Predictions of a model fitted to DFT for materials that may not exist (not first-principles results):

[ML-r2SCAN] trigonal ZnCrSnN3 (P3), temperature: 300: average LTC at 300 K excluding isotope scattering, from r2SCAN Boltzmann transport calculations = 16.8 W/(m K)
[ML-r2SCAN] monoclinic Sr7Al4Au2O14 (Pm), temperature: 300: average LTC at 300 K excluding isotope scattering, from r2SCAN Boltzmann transport calculations = 1.72 W/(m K)